Machine-learning estimates, not calculations

{"formula": "P-6m2 TaN(10-10) on Pnnm FeP2(101)", "xc": "ML-r²SCAN+rVV10", "remark": "this method failed a lab check: work of separation", "work of separation W_sep [J/m²]": 1.9}
{"formula": "Immm Ti3B4(001) on P63/mcm Zr5Si3(10-10)", "xc": "ML-r²SCAN+rVV10", "work of separation W_sep [J/m²]": 3.4}
{"formula": "CuInO2(01-12) covered by NiB(010)", "xc": "ML-r²SCAN+rVV10", "remark": "this method failed a lab check: work of separation", "work of separation W_sep [J/m²]": 1.4}
{"formula": "InGaAs2(100) [zincblende (110)] covered by CuAl2(211)", "xc": "ML-r²SCAN+rVV10", "remark": "this method failed a lab check: work of separation", "work of separation W_sep [J/m²]": 1.2}
{"formula": "SnF3(100) covered by PbS(100)", "xc": "ML-r²SCAN+rVV10", "work of separation W_sep [J/m²]": 0.2}
{"formula": "HgF2(110) covered by MoC(10-10)", "xc": "ML-r²SCAN+rVV10", "remark": "this method failed a lab check: work of separation", "work of separation W_sep [J/m²]": 1.5}
{"formula": "SrSe(100) covered by Ag(100)", "xc": "ML-r²SCAN+rVV10", "remark": "this method failed a lab check: work of separation", "work of separation W_sep [J/m²]": 0.7}
{"formula": "Rh(111) covered by hexagonal Co(0001)", "xc": "ML-r²SCAN+rVV10", "work of separation W_sep [J/m²]": 4.6}
{"formula": "Ba2Nb5O9(001) covered by LuRh2(100)", "xc": "ML-r²SCAN+rVV10", "work of separation W_sep [J/m²]": 2.1}
{"formula": "Pr(0001) covered by Na(110)", "xc": "ML-r²SCAN+rVV10", "work of separation W_sep [J/m²]": 0.8}
{"formula": "Pm-3m HoHg(110) on Pm-3m YB6(110)", "xc": "ML-r²SCAN+rVV10", "work of separation W_sep [J/m²]": 2.6}
{"formula": "Cu2CdSiTe4(001) covered by TiAl(001)", "xc": "ML-r²SCAN+rVV10", "remark": "this method failed a lab check: work of separation", "work of separation W_sep [J/m²]": 2.6}
{"formula": "BiCuS2(001) covered by ZnGa2O4(100)", "xc": "ML-r²SCAN+rVV10", "work of separation W_sep [J/m²]": 1.2}
{"formula": "SnO(001) covered by P(010)", "xc": "ML-r²SCAN+rVV10", "work of separation W_sep [J/m²]": 0.3}
{"formula": "BiO2(100) covered by HfH2(101)", "xc": "ML-r²SCAN+rVV10", "remark": "this method failed a lab check: work of separation", "work of separation W_sep [J/m²]": 2.6}
{"formula": "Fm-3m NiSi2(110) on P63/mmc Nd(0001)", "xc": "ML-r²SCAN+rVV10", "work of separation W_sep [J/m²]": 2.9}